# Values estimated by a neural network for real and hypothetical materials (not simulated directly)

Task: estimate the ML-r2SCAN+U result for ordered Ba₀.₁₂₅Sr₀.₈₇₅TiO₃ [No. 221].
Answer: effective mass of holes 1.94 m_e

Q: What does ML-DFT-r2SCAN give for RuCo on an a-SiO₂ substrate (remark: a learned potential made the glass; this method failed a lab check)?
A: The effective work function (EWF) is 4.38 eV.

Task: estimate the ML-r2SCAN+rVV10 result for Ge₀.₁₅Si₀.₄₅S₀.₄ glass (remark: a learned potential made the glass).
Answer: per-atom formation energy -0.23 eV/atom

Q: What does ML-r2SCAN+rVV10 with HSE06 band edges give for Pb-terminated PbTiO₃ (100) covered by Hf (0001)?
A: The Schottky barrier Φ_n is 0.53 eV.

Q: What does ML-DFT-r2SCAN give for the (112) surface of HfCr12Ga2SbAs2 [P4/mmm]?
A: The surface energy per unit area is 1.45 J/m².

Task: estimate the ML-r2SCAN+rVV10 on a learned potential's paths result for migration of the La vacancy in LiLa₅Al₃AgSb₃ [No. 75] (path: the easiest).
Answer: migration energy 1.58 eV

Task: estimate the ML model of the study of adsorption in HSE06+D4 (starting from r2SCAN's structures) result for Th₄P₃S(01-111) surface [No. 166].
Answer: adsorption energy ΔE_H calculated with HSE06+D4 -0.39 eV

Task: estimate the ML-DFT-r2SCAN result for Ca₀.₅₇Zr₀.₄₃O₁.₄₃ glass (remark: a learned potential made the glass).
Answer: low-frequency dielectric constant 17.3

Task: estimate the ML-r2SCAN with HSE06 band edges result for a Rb vacancy defect (Vac_Rb) in RbNdMo₂O₈ [No. 60] (in the growth that favours it most) (remark: further charges may be stable).
Answer: E_form (E_F at midgap) 0.81 eV

Task: estimate the ML-DFT-r2SCAN result for a film of RhIn on ZnS (001).
Answer: specific interface energy γ_i 0.99 J/m²

Q: What does ML-DFT-r2SCAN give for CaPd₂AsP [No. 139]?
A: The electrical resistivity at 300 K is 27.2 μΩ·cm.

Task: estimate the ML-DFT-r2SCAN result for CaLa₂Ag₂ [No. 127].
Answer: unscreened plasma frequency 2.63 eV

Q: What does ML-r2SCAN+rVV10 give for a-Hf-Zr-Al-O (cation ratio Hf:Zr:Al = 39:34:27) (remark: a learned potential made the glass)?
A: The Young's modulus is 147 GPa.

Task: estimate the ML-HSE06 + spin-orbit coupling result for the AlGaSb (Al content 12.5%)/InAlAs (In content 56.25%) heterojunction (substrate: Zn₀.₁₂₅Cd₀.₈₇₅Se(001)) (remark: this method failed a lab check).
Answer: CBM of the second layer relative to the first layer -0.51 eV

Task: estimate the ML-DFT-r2SCAN result for TmMgIn₂(112) surface [No. 129].
Answer: surface energy per unit area 0.90 J/m²

Q: What does ML-HSE06 + spin-orbit coupling give for the In₀.₂₅Ga₀.₇₅As₀.₃₇₅Sb₀.₆₂₅/AlAs heterojunction (substrate: GaSb(110)) (remark: this method failed a lab check)?
A: The VBM of the first layer relative to the second layer is 0.72 eV.

Task: estimate the ML-DFT-r2SCAN result for CaAg₂S₂ [No. 164].
Answer: effective mass of holes 0.96 m_e

Q: What does ML-DFT-HSE06 give for an Ir vacancy defect (Vac_Ir) in Sr₂RuIrO₆ [No. 148] (remark: further charges may be stable)?
A: The (+/0) defect level above the top of the valence band is 0.47 eV.

Task: estimate the ML-DFT-r2SCAN result for the (10-10) surface of BaNiAl9 [P63/mmc].
Answer: E_vac − E_F 3.17 eV

Task: estimate the ML-r2SCAN, quasi-harmonic to first order result for La3Y4InO12 [R-3c].
Answer: α_V/3 at 300 K (r2SCAN) 7.3 ppm/K

Task: estimate the ML-DFT-r2SCAN result for Sr₃AgO₄ [No. 221].
Answer: E_f -2.30 eV/atom

Task: estimate the ML-r2SCAN+U+rVV10 result for Na₂SnI₃Cl₃ [No. 2].
Answer: E_f -1.20 eV/atom

Q: What does ML-DFT-r2SCAN give for PrCoO₃ (praseodymium cobaltite) [No. 33]?
A: The mean κ_lat at 300 K with no phonon–isotope scattering (r2SCAN phonon BTE) is 5.8 W/m·K.

Q: What does ML-r2SCAN+rVV10 give for Hf(0001) on Si-ended Ti3SiC2(0001) (312 MAX structure) (remark: this method failed a lab check)?
A: The ideal work of separation is 4.55 J/m².

Q: What does ML-DFT-HSE06 give for C₁₈O₁₂F₂ [No. 14]?
A: The estimated VBM–CBM gap is 2.42 eV.

Task: estimate the ML-DFT-HSE06 result for CdH₁₃C₁₅N₉ [No. 143].
Answer: estimated VBM–CBM gap 5.12 eV

Task: estimate the ML-HSE06 + spin-orbit coupling result for the InGaAs (In content 87.5%)/InGaP (In content 18.75%) heterojunction (substrate: In₀.₈₇₅Al₀.₁₂₅As(001)) (remark: this method failed a lab check).
Answer: CBM of the second layer relative to the first layer 0.52 eV

Task: estimate the ML-r2SCAN+rVV10 result for B₀.₆₅Si₀.₁₈Al₀.₁₇O₁.₅₉ glass (remark: a learned potential made the glass).
Answer: per-atom formation energy -2.70 eV/atom

Task: estimate the ML-DFT-r2SCAN result for BaNdPaTi₂O₉ [No. 148].
Answer: effective mass of holes 2.31 m_e

Task: estimate the ML-r2SCAN+rVV10 result for Zr₀.₇₃Hf₀.₁₅Sr₀.₁₂O₁.₈₈ glass (remark: a learned potential made the glass).
Answer: mass per unit volume 5.92 g/cc

Q: What does ML-r2SCAN+rVV10 give for TaAu₂(21-31) surface [No. 191]?
A: The surface energy per unit area is 2.20 J/m².

Q: What does ML-r2SCAN+rVV10 with HSE06 band edges give for P63/mmc Ta2GaC(0001) on Pnma SrZrO3(010) (remark: this method failed a lab check)?
A: The Schottky barrier Φ_n is 1.24 eV.